Rough figures, taken from calculations and perturbed at random.

We consider the Ge_Si–P_Si complex in Si, for which the approximate r2SCAN meta-GGA minimum energy found with respect to the nearest pair for charge +1 and defect–defect distance 4.52 Å is 0.09 eV.
Within approximate r2SCAN meta-GGA, the minimum energy found with respect to the nearest pair for charge +1 and defect–defect distance 3.85 Å for N on Si's site next to Sn on Si's site in diamond cubic Si (Fd-3m) comes to 0.68 eV.
Based on approximate r2SCAN meta-GGA, the minimum energy found with respect to the nearest pair for charge -2 and defect–defect distance 4.45 Å for the N_O–Sc_Hf complex in monoclinic HfO2 (#14) is estimated at -0.12 eV.
With exchange and correlation described by approximate r2SCAN meta-GGA, the minimum energy found with respect to the nearest pair for charge 0 and defect–defect distance 4.71 Å for the C_Ge–Sn_Ge complex in Ge is about 0.35 eV.
If you need the minimum energy found with respect to the nearest pair for charge 0 and defect–defect distance 3.34 Å for the Al_Si–F_O complex in sinoite (Si2N2O), approximate r2SCAN meta-GGA gives about 0.8 eV.
Method: approximate r2SCAN meta-GGA; property: minimum energy found with respect to the nearest pair for charge +2 and defect–defect distance 4.34 Å; structure: the Cl_O–Cl_O complex in sapphire (Al2O3); value: 0.65 eV.
Property: minimum energy found with respect to the nearest pair for charge +2 and defect–defect distance 4.97 Å; system: the F_O–Hf_Y complex in cubic Y2O3; approximate r2SCAN meta-GGA value: about 0.10 eV.
Using approximate r2SCAN meta-GGA, we find that the minimum energy found with respect to the nearest pair for charge +3 and defect–defect distance 4.93 Å for the F_O–v_O complex in rhombohedral perovskite LaAlO3 is about -0.4 eV.
Entry for the Mg_Sc–v_O complex in C-type Sc2O3: approximate r2SCAN meta-GGA minimum energy found with respect to the nearest pair for charge +1 and defect–defect distance 4.65 Å = about 0.5 eV.
Result for the N_O–Na_Cu complex in cuprite (Cu2O), approximate r2SCAN meta-GGA level, minimum energy found with respect to the nearest pair for charge -1 and defect–defect distance 3.52 Å: -0.88 eV.
